Calculated results with some random noise added

According to approximate HSE06, N on O's site in HfSiO4 in I41/amd has an acceptor level (0/1−) above Ev of 2.74 eV.
At the approximate HSE06 level, V_Al-Mg_Al in rhombohedral lanthanum aluminate in R3̄c, #167 (remark: the host may rearrange around Mg_Al–v_Al(0)) shows a transition level (0/2−) above Ev of 0.9 eV.
According to approximate HSE06, Bi on Ge's site next to S on Ge's site in diamond-cubic Ge in Fd-3m has a transition level (1+/1−) above Ev of 1 eV.
At the approximate HSE06 level, a complex of vanadium on the Si site and B on the C site in 4H-silicon carbide in P6₃mc, #186 shows a double acceptor level (1−/2−) above Ev of 3.09 eV.
At the approximate HSE06 level, V_O-Al_Zn in zinc oxide (ZnO) shows a transition level (3+/1+) above Ev of 1.89 eV.
At the approximate HSE06 level, Hᵢ-S_P in indium phosphide (InP) shows a transition level (2+/0) above Ev of 1.14 eV.
At the approximate HSE06 level, Ga on Hf's site next to a vacancy of O in HfZrO4 in Pc (an ordered alloy) shows a double donor level (2+/1+) above Ev of 0.4 eV.
At the approximate HSE06 level, Sb_Si-Pt_Si in silicon (Si) shows an acceptor level (0/1−) above Ev of 1.37 eV.
At the approximate HSE06 level, V_O-Zr_In in c-indium oxide shows a double donor level (2+/1+) above Ev of 2.44 eV.
According to approximate HSE06, N_O-N_O in magnesium oxide (MgO) has a triple donor level (3+/2+) above Ev of 0.87 eV.
At the approximate HSE06 level, Hᵢ-Hᵢ in sapphire (alumina) shows a transition level (0/2−) above Ev of 7.67 eV.
According to approximate HSE06, Si_La-Hf_La in hexagonal lanthanum oxide in P3̄m1, #164 (remark: the host may rearrange around Hf_La–Si_La(+4)) has a transition level (4+/2+) above Ev of 0.52 eV.
According to approximate HSE06, Al on Sc's site next to Mg on Sc's site in cubic Sc2O3 in Ia-3 (remark: the host may rearrange around Al_Sc–Mg_Sc(+1)) has a donor level (1+/0) above Ev of 0.51 eV.
At the approximate HSE06 level, Si_Y-Ge_Y in C-type yttrium oxide (remark: the host may rearrange around Ge_Y–Si_Y(+4)) shows a transition level (4+/3+) above Ev of -0.28 eV.
According to approximate HSE06, In on Sn's site next to a vacancy of O in α-SnO in P4/nmm has a transition level (1+/1−) above Ev of 1.05 eV.
According to approximate HSE06, V_O in quartz (silica) in P3₂21, #154 (remark: at or just beyond a band edge in HSE06) has a double acceptor level (1−/2−) above Ev of 7.93 eV.
At the approximate HSE06 level, Lu on Hf's site next to Sr on Hf's site in monoclinic HfO2 in P21/c (remark: the host may rearrange around Lu_Hf–Sr_Hf(+2); the host may rearrange around Lu_Hf–Sr_Hf(0)) shows a transition level (2+/0) above Ev of 0.13 eV.
According to approximate HSE06, S on O's site next to Ti on Ga's site in β-Ga2O3 in C2/m (remark: S_O–Ti_Ga(+5) may not be converged) has a transition level (5+/3+) above Ev of 1.2 eV.
At the approximate HSE06 level, V_Ca-La_Ca in alpha-calcium fluoride (remark: the host may rearrange around La_Ca–v_Ca(+2); a lower state of La_Ca–v_Ca(+2) may be missing; the host may rearrange around La_Ca–v_Ca(+1)) shows a double donor level (2+/1+) above Ev of 1.04 eV.
According to approximate HSE06, F_S-C_S in molybdenite (molybdenum disulfide) in P6₃/mmc, #194 has an acceptor level (0/1−) above Ev of 0.84 eV.
According to approximate HSE06, Zn_Al-C_N in aluminum nitride (AlN) has an acceptor level (0/1−) above Ev of 1.32 eV.
According to approximate HSE06, C on S's site next to Mo on W's site in 2H-WS2 in P63/mmc has a double acceptor level (1−/2−) above Ev of 2.31 eV.
At the approximate HSE06 level, V_N-In_Ga in gallium nitride (GaN) (remark: at or just beyond a band edge in HSE06) shows an acceptor level (0/1−) above Ev of 3.31 eV.